Rough figures, taken from calculations and perturbed at random.

We report the approximate r²SCAN vacancy formation energy for diffusion of Mo-site Sn via Mo vacancies in bcc Mo (Im-3m) as about 2.74 eV.
Density functional theory with approximate r²SCAN puts the segregation energy at the deepest site for Mg-doped Al at 850 K at -0.41 eV.
Note that the approximate HSE segregation energy (from the interior of Si) for C replacing Ge or Si at the interface between Si0.5Ge0.5 and the Si(110) substrate (impurity sheet density 1.19×10¹⁴ cm⁻²) (remark: the alloy is an ordered stand-in) is -0.06 eV.
The entry for Ni-doped Rh at 450 K records the approximate r²SCAN free energy of segregation to grain boundaries as about -0.58 eV.
The predicted transition level above valence band (0/-1) for Ag on Zn's site next to S on O's site in wurtzite ZnO (P63mc), using approximate HSE, is about 1.2 eV.
